Estimates for ideal, clean interfaces

ZrGe2(010) on a RuAl(110) substrate by ML-predicted r2SCAN+rVV10 => work of separation W_sep 3.7 J/m^2
WC(10-10) on a DyNiSb(100) substrate by ML-predicted r2SCAN+rVV10 (remark: this method failed a lab check: work of separation) => work of separation W_sep 3.1 J/m^2
MoP(10-10) on a Co2AlSi2(0001) substrate by ML-predicted r2SCAN+rVV10 => work of separation W_sep 2.5 J/m^2
La2Zr2O7(110) on an YF3(010) substrate by ML-predicted r2SCAN+rVV10 => work of separation W_sep 0.8 J/m^2
RbAlF4(001) on a Cu2ZnGeS4(001) substrate by ML-predicted r2SCAN+rVV10 => work of separation W_sep 0.2 J/m^2
V6C5(0001) on a Pm(0001) substrate by ML-predicted r2SCAN+rVV10 => work of separation W_sep 4 J/m^2
TaO2(110) on a HfO2(010) (Pbca) substrate by ML-predicted r2SCAN+rVV10 (remark: this method failed a lab check: work of separation) => work of separation W_sep 1.8 J/m^2
Sn(110) on a MnO(100) substrate by ML-predicted r2SCAN+rVV10 (remark: this method failed a lab check: work of separation) => work of separation W_sep 0.7 J/m^2